Estimates, from a fitted model

# ML-estimated thermal conductivity κ [W/(m K)]; ML-estimated Debye characteristic temperature [K]
La$_{0.97}$Bi$_{0.03}$Rh$_{1.91}$As$_{2}$: 10.9 294
Li$_{2}$Ca$_{3}$Nb$_{2}$O$_{9}$: 2.33 504
K$_{2}$VAgO$_{4}$: 1.00 250
MgSnAs$_{2}$: 5.6 265
Ca$_{5}$Zn$_{2}$Cd$_{2}$Sb$_{6}$: 1.39 236
CsAg$_{2}$Cl$_{3}$: 0.194 121
K$_{2}$LaTi$_{2}$InS$_{8}$: 0.77 245
Cs9Te6Bi: 0.427 102
AlGe: 10.3 349
Fm-3m NbAlFe2: 20.0 582
F-43m Hg$_{0.91}$Mg$_{0.09}$Se: 0.81 147
CaTiTeO$_{6}$: 4.67 472
P2$_{1}$/c K$_{2}$Ga$_{2}$Te$_{3}$: 0.99 161
Fe$_{1.955}$P$_{0.0248}$Se$_{0.0022}$O$_{3}$: 9.3 574
Nb$_{2}$ZnAsSe$_{6}$: 1.40 250
Zn$_{1.6}$Cd$_{1.4}$P$_{2}$: 2.16 266
HoCu2.42Ga9.58: 28.6 316
ZnSnP1.81As0.19: 4.39 349
Ag$_{3}$SbS$_{4}$: 0.487 180
CsLi$_{2}$I$_{3}$: 0.58 144
Yb3Fe5O12: 5.2 477
RbSrF$_{3}$: 2.37 295
LiBiSe$_{2}$: 0.81 204
AsH7N2O3: 1.66 322
Ag$_{6}$W$_{2}$ClO$_{7}$F$_{3}$: 0.58 158
NbSe$_{1.37}$Te$_{0.63}$: 3.79 195
CsPt2Br5: 0.83 112
Gd$_{1.96}$Y$_{0.04}$Ti$_{2}$O$_{7}$: 1.78 528
KSbTe$_{2}$: 0.80 163
Sr$_{2}$MnZn$_{2}$Ge$_{2}$As$_{6}$: 1.41 253
P-62m SmAgGe: 1.94 305
Cs$_{2}$Pt$_{3}$Se$_{4}$: 1.27 110